trigonal SrMg2Bi2(0001) deposited on proustite Ag3AsS3(11-20) by ML-r2SCAN+rVV10 with HSE06 band edges -> barrier height for holes going from SrMg2Bi2 to Ag3AsS3 1.03 eV
Ibam Ba2ZnSb2(010) on P213 FeSi(110) by ML-r2SCAN+rVV10 with HSE06 band edges -> barrier height for holes going from Ba2ZnSb2 to FeSi 0.30 eV
Pm-3m TlBr(110) on R-3m Ba2NF(10-14) by ML-r2SCAN+rVV10 with HSE06 band edges -> barrier height for holes going from TlBr to Ba2NF -1.34 eV
Fm-3m KF(100) on Pnnm RuP2(010) by ML-r2SCAN+rVV10 with HSE06 band edges -> barrier height for holes going from KF to RuP2 -2.03 eV